{"compound": "PuSi (plutonium monosilicide)", "space_group": "Pnma", "method": "ML-DFT-r2SCAN", "total density of states (TDOS) at E_F [per eV per atom]": 0.69}
{"compound": "MgGa2S4 (magnesium thiogallate)", "space_group": "R-3m", "method": "ML-r2SCAN+rVV10", "in-plane (ab) hole effective mass [m0]": 1.38}
{"compound": "Ca1 Cr1 P2 S8", "space_group": "C2/m", "method": "ML-r2SCAN+U", "Curie–Weiss temperature [K]": 84}
{"compound": "Cu2 Ga2 S3 Te1", "space_group": "C2", "system": "substitutional vanadium impurity at the Cu site, at the defect's most favorable μ limit", "method": "ML-r2SCAN with HSE06 band edges", "remark": "further charges may be stable", "formation energy in the 0 charge state with the Fermi level at the valence band maximum [eV]": 1.92}
{"compound": "Cl2 H1 K1", "space_group": "I4/mcm", "method": "ML-r2SCAN+rVV10", "theoretical density [g/cm3]": 1.99}
{"compound": "barium calcium arsenide (BaCa2As2)", "space_group": "P-3m1", "method": "ML-r2SCAN+rVV10", "first-moment Debye temperature [K]": 260}
{"compound": "scandium zirconium tantalum selenide (Sc3Zr4TaSe8)", "space_group": "R-3m", "method": "ML-DFT-r2SCAN", "reflectance (λ = 450 nm) [%]": 29.8}
{"compound": "Al1 Be1 Cu1 Te4 Zn1", "space_group": "I-4", "system": "H in an interstitial position", "method": "ML-r2SCAN, against HSE06's band edges", "deepest defect energy level (above the VBM or below the CBM, whichever is closer) [eV]": 0.73}
{"compound": "strontium indium titanium oxide (SrIn2TiO6)", "space_group": "R3", "method": "ML-r2SCAN shifted to the HSE06 gap", "birefringence at a wavelength of 589 nm": 0.073}
{"compound": "intermetallic Ti2Ir3Mg", "space_group": "P-42m", "method": "ML-DFT-r2SCAN", "interband imaginary permittivity ε″ at 0.75 eV": 27.7}
{"compound": "calcium nickel iridium germanide (Ca2Ni3IrGe4)", "space_group": "P-4m2", "method": "ML-DFT-r2SCAN", "single-crystal elastic constant C11 [GPa]": 190}
{"compound": "intermetallic Sn2Ni3Re2", "space_group": "C2/m", "method": "ML-DFT-r2SCAN", "single-crystal elastic constant C44 [GPa]": 72.0}